Surrogate-model predictions

estimated r2SCAN+rVV10 predicts that the tetragonal NbP (001)/HfO2 (010) (Pbca) interface (remark: this method failed a lab check: work of separation) has a work of separation per unit area of 3.07 J/m^2.